Learned estimates of DFT results for real and hypothetical materials

Zn substituting for Sn in Ge3 O8 Sn1 in Immm, #71 (at the chemical potential limit most favorable to the defect) was studied in ML-r2SCAN with HSE06 band edges (remark: further charges may be stable), where its defect formation energy E^f for a mid-gap Fermi level equals 2.08 eV. Within ML-r2SCAN with HSE06's shift, a-B0.65Mg0.29Si0.06O1.39 (remark: a learned potential made the glass; this method failed a lab check) is found to have a predicted optical band gap Eg from the Tauc plot of 6.99 eV. a-As0.51Te0.41Ga0.08 was studied in ML-r2SCAN+D3 (remark: a learned potential made the glass), where its predicted Eg (without band tails) equals 1.08 eV. Hf2 O6 Th1 in P-31m, #162 was studied in ML-r2SCAN, where its me* equals 1.97 m_0. Cr1 Mn1 O6 Se1(001) surface in P21212, #18 was studied in ML-r2SCAN+U+rVV10, where its E_vac − E_VBM equals 7.56 eV. Migration of the O interstitial in Ge3 O1 Ti5 in P63/mcm, #193 (path: the easiest) was studied in ML-r2SCAN+rVV10 on a learned potential's paths, where its activation energy for migration equals 1.03 eV. Within ML-r2SCAN with hybrid band edges, amorphous AlTaO4 on monolayer WSe2 (remark: a learned potential made the glass; this method failed a lab check) is found to have a CBO (AlTaO4 relative to WSe2) of 0.73 eV. a KTa0.25Nb0.75O3/LaGa0.5Sc0.5O3 heterostructure grown on SrZr0.75Sn0.25O3(001) was studied in an ML model of a dielectric-dependent hybrid+SOC (remark: this method failed a lab check), where its VBM of KTa0.25Nb0.75O3 relative to LaGa0.5Sc0.5O3 equals 0.26 eV. Within an ML model of a dielectric-dependent hybrid+SOC, a SrHf0.5Sn0.5O3/KTa0.5Nb0.5O3 heterostructure grown on LaScO3(001) (remark: this method failed a lab check) is found to have a CBM of KTa0.5Nb0.5O3 relative to SrHf0.5Sn0.5O3 of -2.96 eV. Within ML-r2SCAN, As1 Ca1 P1 Se4 in C2/c, #15 is found to have an effective mass of a hole (m*h) of 1.39 m_0. Bi4 Se7 Sn1 in P21/m, #11 was studied in ML-r2SCAN+rVV10, where its me* equals 0.258 m_0. Within ML-r2SCAN+rVV10, B1 K2 Na1 P2 in C2/m, #12 is found to have a predicted band gap of 2.08 eV. Hf1 O5 Sn3 in Pcca, #54 was studied in ML-r2SCAN, where its me* equals 0.59 m_0. A dilute Hf dopant in Ti in P63/mmc, #194 was studied in ML-r2SCAN, where its E_sol relative to the pure solute element equals 0.19 eV. a cubic Fe(111)/InSe(0001) (P-6m2) junction was studied in ML-r2SCAN+rVV10 (remark: this method failed a lab check), where its interface separation energy equals 1.33 J m⁻². Within ML-r2SCAN on a learned potential's paths, Ba diffusion via vacancies in Ba1 Ca8 O32 Sr23 in P4/mmm, #123 (ion charge: 2, path: the easiest) is found to have an activation energy for migration of 2.26 eV. B1 O3 Pr1(001) surface in P-1, #2 (from the bulk band edges) was studied in ML-HSE06 (remark: 4f levels left out), where its E_vac − E_VBM equals 6.84 eV. Within ML-r2SCAN+rVV10, Ag3 Mo1 Se4 in P-43m, #215 is found to have a compression modulus of 20.1 GPa. C6 K5 N6 Re1 in P31m, #157 was studied in ML-r2SCAN+rVV10, where its formation enthalpy equals -0.34 eV atom⁻¹. Ir7 La6 Pt1 V2 in Cmmm, #65 was studied in ML-r2SCAN, from the Fermi surface, where its mean intraband plasma frequency equals 2.59 eV. a tetragonal SnO2(101)/half-Heusler YPtSb(110) junction was studied in ML-r2SCAN+rVV10 (remark: this method failed a lab check), where its interface separation energy equals 2.04 J m⁻². CoAl(110) in contact with NaCl(001) (rock salt structure) was studied in ML-r2SCAN+rVV10 (remark: this method failed a lab check), where its work of interfacial separation per unit area equals 0.30 J m⁻². In1 K7 Se8 Zn4 in Pm, #6 was studied in ML-r2SCAN, where its shear modulus μ equals 12.7 GPa. Ir(111) in contact with Ni2Si(210) (Co2Si structure) was studied in ML-r2SCAN+rVV10 (remark: this method failed a lab check), where its work of interfacial separation per unit area equals 4.50 J m⁻². Within ML-r2SCAN+rVV10, ZnH6C5O4 in P2/c, #13 is found to have a predicted band gap of 5.24 eV. Mn3 Te4 Zn1 in P-43m, #215 was studied in ML-HSEsol (remark: without LO-TO splitting), where its highest-frequency Γ mode without LO–TO splitting equals 209 cm^-1. Al7 Gd8 In1 O24 in P2/m, #10 was studied in ML-r2SCAN, where its compression modulus equals 206 GPa. Within ML-HSE06, O6 Sb1 Si1 V1 in P42nm, #102 is found to have a predicted band gap of 2.98 eV. Co1 Ge10 H14 N8 O2 in P-1, #2 was studied in ML-HSE06, where its predicted band gap equals 3.28 eV. Interstitial Al in Tl2Al2Sb2O7 in P-3m1 (in the growth that favours it most) was studied in ML-r2SCAN with HSE06 band edges (remark: further charges may be stable), where its defect formation energy E^f for a mid-gap Fermi level equals 4.41 eV. Within ML-HSE06+SOC, In0.9375Ga0.0625As0.625P0.375/In0.25Al0.0625Ga0.6875As on InP(001) (remark: this method failed a lab check) is found to have a VBM of In0.9375Ga0.0625As0.625P0.375 relative to In0.25Al0.0625Ga0.6875As of -0.12 eV. Within ML-r2SCAN, Ba4 Cu1 Zn1 in P4/mmm, #123 is found to have an average linear thermal expansivity at T = 300 K of 19.5 ×10⁻⁶ K⁻¹.